These calculated values have been blurred a little, so none is exact

| Formula | Space group | System | Theory | Remark | Result |
|---|---|---|---|---|---|
| HfZrO4 | Pc, #7 | complex formed by La substituting for Hf and Ti substituting for Hf, compositionally ordered alloy | approximate DFT-HSE06 | - | binding energy (positive if they attract) (La_Hf(0) + Ti_Hf(0) → La_Hf–Ti_Hf(0)) 0.12 eV |
| 4H-SiC | - | complex formed by Ti substituting for Si and the C self-interstitial | approximate DFT-HSE06 | - | binding energy (positive if they attract) (Fermi level at mid-gap) 1.53 eV |
| zinc blende GaAs | F-43m, #216 | complex formed by Si substituting for As and Zn substituting for Ga | approximate DFT-HSE06 | - | binding energy (positive if they attract) (between neutral defects) -0.11 eV |
| β-Si3N4 | - | complex formed by C substituting for N and P substituting for Si | approximate DFT-HSE06 | - | binding energy (positive if they attract) (between neutral defects) 4.16 eV |
| diamond cubic Si | Fd-3m | Ga on Si's site next to Sn on Si's site | approximate DFT-HSE06 | - | binding energy (positive if they attract) (between neutral defects) -0.01 eV |
| quartz-type GeO2 | - | complex formed by Al substituting for Ge and N substituting for O | approximate DFT-HSE06 | - | binding energy (positive if they attract) (Fermi level at mid-gap) 0 eV |
| ferroelectric orthorhombic HfO2 | - | complex formed by Sc substituting for Hf and Y substituting for Hf | approximate DFT-HSE06 | - | binding energy (positive if they attract) (Fermi level at the conduction band's bottom) -0.61 eV |
| monoclinic Ga2O3 | - | complex formed by Ge substituting for Ga and a Ga vacancy defect | approximate DFT-HSE06 | the host may rearrange around Ge_Ga–v_Ga(+1); v_Ga can rearrange into a lower defect | binding energy (positive if they attract) (Ge_Ga(+1) + v_Ga(0) → Ge_Ga–v_Ga(+1)) 0.08 eV |
| cubic diamond (C) | - | Al-vacancy complex | approximate DFT-HSE06 | - | binding energy (positive if they attract) (Al_C(-1) + v_C(-1) → Al_C–v_C(-2)) 6.12 eV |
| zinc-blende AlAs | F-43m | Si on Al's site next to a vacancy of As | approximate DFT-HSE06 | Si_Al–v_As can rearrange into a lower defect | binding energy (positive if they attract) (between neutral defects) 1.21 eV |
| w-AlN | - | complex formed by Li substituting for Al and Si substituting for Al | approximate DFT-HSE06 | - | binding energy (positive if they attract) (between neutral defects) 5.03 eV |
| monoclinic ZrO2 | - | complex formed by F substituting for O and N substituting for O | approximate DFT-HSE06 | - | binding energy (positive if they attract) (between neutral defects) 3.66 eV |
| cubic BAs | F-43m, #216 | complex formed by antisite As on the B sublattice and C substituting for As | approximate DFT-HSE06 | As_B–C_As can rearrange into a lower defect | binding energy (positive if they attract) (As_B(0) + C_As(-1) → As_B–C_As(-1)) 1.25 eV |
| cuprite Cu2O | - | complex formed by Cl substituting for O and a Cu vacancy defect | approximate DFT-HSE06 | the host may rearrange around v_Cu(0) | binding energy (positive if they attract) (Fermi level at the valence band's top) 1.56 eV |
| hafnon (HfSiO4) | - | complex formed by P substituting for Si and Ti substituting for Hf | approximate DFT-HSE06 | - | binding energy (positive if they attract) (P_Si(+1) + Ti_Hf(-2) → P_Si–Ti_Hf(-1)) 1.01 eV |
| corundum (Al2O3) | - | complex formed by F substituting for O and H in an interstitial position | approximate DFT-HSE06 | - | binding energy (positive if they attract) (F_O(-1) + H_i(-1) → F_O–H_i(-2)) 0.21 eV |
| low quartz (SiO2) | - | complex formed by Hf substituting for Si and Zr substituting for Si | approximate DFT-HSE06 | - | binding energy (positive if they attract) (Hf_Si(0) + Zr_Si(-1) → Hf_Si–Zr_Si(-1)) -0.1 eV |
| wurtzite GaN | - | complex formed by Cd substituting for Ga and Sc substituting for Ga | approximate DFT-HSE06 | - | binding energy (positive if they attract) (between neutral defects) 0.02 eV |
| zinc blende GaP | F-43m, #216 | complex formed by N substituting for P and a P vacancy defect | approximate DFT-HSE06 | N_P–v_P can rearrange into a lower defect; v_P can rearrange into a lower defect | binding energy (positive if they attract) (N_P(0) + v_P(-1) → N_P–v_P(-1)) 0.66 eV |
| wurtzite ZnO | - | complex formed by S substituting for O and a Zn vacancy defect | approximate DFT-HSE06 | S_O–v_Zn can rearrange into a lower defect | binding energy (positive if they attract) (between neutral defects) 2.39 eV |
| wurtzite BeO | P63mc | F on O's site next to interstitial H | approximate DFT-HSE06 | some electrons of F_O–H_i(-4) may be the host's own; F_O–H_i(-4) may not be converged; some electrons of F_O(-3) may be the host's own | binding energy (positive if they attract) (F_O(-3) + H_i(-1) → F_O–H_i(-4)) 0.06 eV |
| zinc blende SiGe | F-43m, #216 | complex formed by a Si vacancy defect and H in an interstitial position, compositionally ordered alloy | approximate DFT-HSE06 | - | binding energy (positive if they attract) (between neutral defects) 2.46 eV |
| zircon (ZrSiO4) | - | complex formed by Al substituting for Si and P substituting for Si | approximate DFT-HSE06 | - | binding energy (positive if they attract) (between neutral defects) 5.84 eV |
| rhombohedral LaAlO3 | R-3c, #167 | complex formed by F substituting for O and F substituting for O | approximate DFT-HSE06 | - | binding energy (positive if they attract) (F_O(+1) + F_O(+1) → F_O–F_O(+2)) -0.27 eV |
| cubic ZnTe | - | complex formed by N substituting for Te and P substituting for Te | approximate DFT-HSE06 | - | binding energy (positive if they attract) (Fermi level at the conduction band's bottom) -0.5 eV |
| CuAu-type InGaAs2 | - | complex formed by Sn substituting for In and an As vacancy defect, compositionally ordered alloy | approximate DFT-HSE06 | - | binding energy (positive if they attract) (Sn_In(+1) + v_As(+1) + 2 e⁻ → Sn_In–v_As(0)) 0.09 eV |
| InGaZnO4 | P2/m, #10 | complex formed by an In vacancy defect and H in an interstitial position, compositionally ordered alloy | approximate DFT-HSE06 | v_In–H_i(+2) can rearrange into a lower defect; the host may rearrange around v_In–H_i(+2); the host may rearrange around v_In(0) | binding energy (positive if they attract) (v_In(0) + H_i(+1) + h⁺ → v_In–H_i(+2)) 1.87 eV |
| zinc blende InP | F-43m, #216 | complex formed by antisite P on the In sublattice and an In vacancy defect | approximate DFT-HSE06 | P_In–v_In can rearrange into a lower defect; v_In can rearrange into a lower defect | binding energy (positive if they attract) (P_In(+2) + v_In(-2) → P_In–v_In(0)) 1.52 eV |
| zinc blende BN | - | complex formed by a N vacancy defect and H in an interstitial position | approximate DFT-HSE06 | the atom fills the vacancy; v_N–H_i can rearrange into a lower defect; v_N can rearrange into a lower defect | binding energy (positive if they attract) (v_N(+1) + H_i(+1) → v_N–H_i(+2)) 3.69 eV |